Machine-learning estimates (not simulated directly)

Calculations on a Co_Sb center in Ba3SbN (P6_3/mmc, hexagonal) with ML-HSE06 hybrid DFT (remark: further charges may be stable) yield a transition level ε(0/+) measured from the VBM of 0.4 eV.
Calculations on interstitial K in K2PbP4O12 (I-4) with ML-DD-RSH-CAM (remark: further charges may be stable) yield a transition level ε(0/+) measured from the VBM of 7.0 eV.
With ML-r2SCAN+rVV10 with HSE06 band edges, we obtain for La on Pb's site in Pb31VSe32 (Pm-3m) (remark: further charges may be stable) a transition level ε(0/+) measured from the VBM of 0.7 eV.
Calculations on a Li_Mg center in MgCdZn2Se4 (magnesium cadmium zinc selenide) (I-42m, tetragonal) with ML-HSE06 hybrid DFT (remark: further charges may be stable) yield a transition level ε(0/+) measured from the VBM of 0.1 eV.
Calculations on Mg on N's site in Mg3WN4 (I-43m) with ML-DD-RSH-CAM (remark: further charges may be stable) yield a transition level ε(0/+) measured from the VBM of 2.6 eV.
With ML-r2SCAN+rVV10 with HSE06 band edges, we obtain for a Nb_Ga center in Cu3Ga3SiSe8 (P-4, tetragonal) (remark: further charges may be stable) a transition level ε(0/+) measured from the VBM of 0.7 eV.
Calculations on a V_O center in Sr7Ru(BO3)6 (R-3, rhombohedral) with ML-r2SCAN with HSE06 band edges (remark: further charges may be stable) yield a transition level ε(0/+) measured from the VBM of 2.2 eV.
Calculations on a Cl_O center in Fr3La(PO4)2 (P-3m1, trigonal) with ML-HSE06 hybrid DFT (remark: further charges may be stable) yield a transition level ε(0/+) measured from the VBM of 4.1 eV.
With ML-r2SCAN with HSE06 band edges, we obtain for Tm substituting for Ni in hexagonal BaNiO₃ (P6₃/mmc, No. 194) (remark: further charges may be stable; 4f levels left out) a transition level ε(0/+) measured from the VBM of 1.2 eV.
Calculations on a Cu_i center in magnesium carbonate (R-3c, rhombohedral) with ML-HSE06 hybrid DFT (remark: further charges may be stable) yield a transition level ε(0/+) measured from the VBM of 5.6 eV.
Calculations on a V_Cs center in Cs2Ni3S4 (cesium nickel sulfide) (P6_3/mmc, hexagonal) with ML-r2SCAN+rVV10 with HSE06 band edges (remark: further charges may be stable) yield a transition level ε(0/+) measured from the VBM of 0.4 eV.
Calculations on a N_P center in α-cadmium diphosphide with ML-r2SCAN with HSE06 band edges (remark: further charges may be stable) yield a transition level ε(0/+) measured from the VBM of 0.1 eV.
Calculations on a Mg_Na center in NaMgP (sodium magnesium phosphide) (P4/nmm, tetragonal) with ML-HSE06 hybrid DFT (remark: further charges may be stable) yield a transition level ε(0/+) measured from the VBM of 2.3 eV.
With ML-HSE06 hybrid DFT, we obtain for Sr on K's site in KTaO3 (R-3c) (remark: further charges may be stable) a transition level ε(0/+) measured from the VBM of 3.8 eV.
With ML-r2SCAN with HSE06 band edges, we obtain for a Ti_O center in Ti6Sn7O26 (titanium tin oxide) (C2/c, monoclinic) (remark: further charges may be stable) a transition level ε(0/+) measured from the VBM of 3.4 eV.
With ML-HSE06 hybrid DFT, we obtain for a Si_As center in Sr2Zn2As3 (strontium zinc arsenide) (C2/m, monoclinic) (remark: further charges may be stable) a transition level ε(0/+) measured from the VBM of 0.0 eV.
With ML-HSE06 hybrid DFT, we obtain for Al on Be's site in HgBeTe2 (I-42d) (remark: further charges may be stable) a transition level ε(0/+) measured from the VBM of 1.9 eV.
Calculations on a Si_B center in boron thiophosphate (I222, orthorhombic) with ML-HSE06 hybrid DFT (remark: further charges may be stable) yield a transition level ε(0/+) measured from the VBM of 2.2 eV.
With ML-HSE06 hybrid DFT, we obtain for a K_i center in potassium tetrasilicate wadeite (remark: further charges may be stable) a transition level ε(0/+) measured from the VBM of 6.5 eV.
Calculations on a N_O center in SrAu2O4 (strontium gold oxide) (I4_1/a, tetragonal) with ML-r2SCAN with HSE06 band edges (remark: further charges may be stable) yield a transition level ε(0/+) measured from the VBM of 0.4 eV.
Calculations on S on Cd's site in CdS (F-43m) with ML-DD-RSH-CAM (remark: further charges may be stable) yield a transition level ε(0/+) measured from the VBM of 1.2 eV.
Calculations on a V_Sr center in SrOs2O6 (strontium osmium oxide) (R32, rhombohedral) with ML-DD-RSH-CAM (remark: further charges may be stable) yield a transition level ε(0/+) measured from the VBM of 0.6 eV.
Calculations on a V_F center in barium hexafluorozirconate (R-3, rhombohedral) with ML-DD-RSH-CAM (remark: further charges may be stable) yield a transition level ε(0/+) measured from the VBM of 9.0 eV.
With ML-DD-RSH-CAM, we obtain for a Se_Ba center in BaZn4Se5 (barium zinc selenide) (P-4m2, tetragonal) (remark: further charges may be stable) a transition level ε(0/+) measured from the VBM of 0.5 eV.